These calculated values have been blurred a little, so none is exact

Within approximate HSE06, N on O's site next to Ta on Hf's site in polar orthorhombic HfO2 (remark: the host may rearrange around N_O–Ta_Hf(+6); N_O–Ta_Hf(+6) may not be converged) is found to have an energy of the +6/+4 transition above the valence band top of 1.16 eV.
Within approximate HSE06, a Li_Al substitution in α-Al2O3 in R-3c is found to have a -1/-2 charge-state transition energy above the VBM of 1.29 eV.
Au on Si's site in silicon was studied in approximate HSE06, where its transition level above valence band (+1/0) equals 0 eV.